Estimated by a model fitted to DFT

{"compound": "wurtzite AlN", "system": "one Na atom in place of a host Al atom next to the Be-on-Al substitution", "method": "ML-estimated HSE06", "energy gain upon Be_Al(-1) + Na_Al(-1) → Be_Al–Na_Al(-2) [eV]": 0.11}
{"compound": "silicon", "system": "Br_Si bound to a nearest-neighbour Si vacancy carrying total charge +1", "method": "ML-r2SCAN", "long-range migration barrier [eV]": 2.11}
{"compound": "α-Al2O3", "space_group": "R-3c", "system": "P on O's site next to a vacancy of Al", "method": "estimated HSE06", "Fermi-level-dependent binding energy at the valence band's top [eV]": 6.35}
{"compound": "CuAu-I ordered InGaAs2", "space_group": "P-4m2", "system": "1NN complex of an interstitial N atom with Y on the Ga sublattice, an ordered alloy", "method": "surrogate HSE06", "pair binding energy at total charge 0 [eV]": 0.32}
{"compound": "monoclinic HfO2", "system": "complex of a vacancy on the O site and an extra, interstitial Co atom", "method": "surrogate HSE06", "binding energy when E_F lies at the host's own trapped hole's level [eV]": -1.01}
{"compound": "bixbyite In2O3", "space_group": "Ia-3", "system": "interstitial oxygen beside iron replacing an indium atom", "method": "ML-predicted HSE06", "binding energy at E_F = the host's own trapped hole's level [eV]": -0.03}
{"compound": "zinc-blende AlAs", "system": "extra Li atom between lattice sites next to an extra Fe atom between lattice sites", "method": "ML-HSE06", "binding energy (positive if they attract) (Fe_i(+1) + Li_i(+1) → Fe_i–Li_i(+2)) [eV]": -0.22}
{"compound": "zinc-blende BAs", "system": "O occupying one As site as a nearest neighbour of a single Mo atom replacing B", "method": "ML-predicted HSE06", "binding energy of the neutral pair [eV]": 2.01}
{"compound": "HfZrO4", "space_group": "Pc", "system": "beryllium substituting for zirconium paired with silicon in place of one hafnium atom, an ordered alloy", "method": "surrogate HSE06", "binding energy with the Fermi level at the host's own trapped hole's level [eV]": 0.92}
{"compound": "alpha-BeO", "system": "complex of an extra, interstitial Cu atom and a Li atom at an interstitial site", "method": "estimated HSE06", "binding energy (positive if they attract) (Cu_i(-1) + Li_i(0) → Cu_i–Li_i(-1)) [eV]": 2.02}
{"compound": "β-gallium(III) oxide", "space_group": "C2/m, No. 12", "system": "complex of interstitial vanadium and a carbon dopant on an oxygen site", "method": "ML-estimated HSE06", "binding energy (> 0 is attractive) for neutral pair from neutral constituents [eV]": 2.2}
{"compound": "zinc-blende GaAs", "system": "1NN complex of the Y-on-Ga substitution with a single Te atom replacing As", "method": "ML-HSE06", "binding energy (positive if they attract) (Fermi level at the valence band's top) [eV]": 0.05}